Estimates for ideal, clean interfaces

- I4$_1$/amd BaCu$_2$O$_2$(100) on P2$_1$/c SrBiO$_3$(011): ML-estimated r2SCAN+rVV10 work of interfacial separation 1.4 J/m2
- Pm$\bar{3}$m LiTl(110) on Fm$\bar{3}$m DyH$_2$(110): ML-estimated r2SCAN+rVV10 work of interfacial separation 1 J/m2